Neural-network predictions (not simulated directly).

* CrTi (#26): ML-r²SCAN product of resistivity and mean free path 25 ×10⁻¹⁶ Ω m²
* YSc2Rh3 (#123): ML-r²SCAN product of resistivity and mean free path 16 ×10⁻¹⁶ Ω m²
* CaZrRu6B4 (Pmmm): ML-r²SCAN product of resistivity and mean free path 12 ×10⁻¹⁶ Ω m²
* ScRh6NiS3 (#174): ML-r²SCAN product of resistivity and mean free path 28 ×10⁻¹⁶ Ω m²
* Co2Pt9Ge (#123): ML-r²SCAN product of resistivity and mean free path 14 ×10⁻¹⁶ Ω m²
* Li18Sc4Fe9Cu3Te6 (#11): ML-r²SCAN product of resistivity and mean free path 71 ×10⁻¹⁶ Ω m²
* La3Cu2Lu (#164): ML-r²SCAN product of resistivity and mean free path 17 ×10⁻¹⁶ Ω m²
* YRhPd2B (#123): ML-r²SCAN product of resistivity and mean free path 14 ×10⁻¹⁶ Ω m²